Estimates, from a fitted model

The reference value for the ML-estimated bulk modulus of Mn0.95Fe0.05O2 (P4_32_12, No. 96) is 123 GPa.
The ML-estimated melting point of Cl3RbSr is 1034 K.
Importantly, the ML-estimated enthalpy of formation from the elements of LiCd0.1Sn1.9O4 is -2.00 eV/atom.
Fe1.3Ge1.7O4 (Fd-3m) has an ML-estimated high-frequency permittivity of approximately 3.35.
Fe6Mo6Au? ML-estimated Debye temperature is 370 K.
Ti0.9Zr0.1N; ML-estimated elastic modulus; 473 gigapascals
# room-temperature ML-estimated formation energy for CaY2
value = '0.03 eV per atom'
Example 2.3. Ag0.02Na0.98Sb has an ML-estimated band gap energy of 0.93 eV.
Recall: the ML-estimated band gap of Tl4Mg(GeSe3)2 is 1.5 electronvolts.
Here, Al3CeLi3O10Ti has an ML-estimated formation enthalpy of -3.26 eV/atom.